Properties predicted by machine learning for real and hypothetical materials (not first-principles results).

compound  space group  method  resistivity times mean free path along worst axis [×10⁻¹⁶ Ω m²]
ordered Mo₁.₅W₁.₅Zn  R32, #155  ML-r2SCAN  21.6
Y₃TaZn₁₃Pd₃  Cmmm, #65  ML-r2SCAN  33.8
La₂FeRu₃  R3̄m, #166  ML-r2SCAN  18.4
Mg₁₁Cu₄In₉  Cmmm, #65  ML-r2SCAN  17.2
Mg₂Ca₃P  R3̄m, #166  ML-r2SCAN  41.9
TaRhAu₂  Pmma, #51  ML-r2SCAN  36.5
Sr₃Ca₂Pt₄  C2/m, #12  ML-r2SCAN  45.2
FeRhPdPt  I4̄m2, #119  ML-r2SCAN  12.7
ZnSi₅Ag₃Mo₃Au₄  R3m, #160  ML-r2SCAN  44.7
YAmSb  I4/mmm, #139  ML-r2SCAN  68
NaSi2Hg8Te2Pt4Rh4  P-4m2  ML-r2SCAN  55
BaPd5P2  Immm  ML-r2SCAN  24.9
MnGa₂CoCuAg  P31m, #157  ML-r2SCAN  25.4
TaFe₅Si₃  P4/mmm, #123  ML-r2SCAN  41.1
Pa₅I  P4/mmm, #123  ML-r2SCAN  24.2
Ba₂Ga₃Cu₃Sn₆N  P6̄m2, #187  ML-r2SCAN  51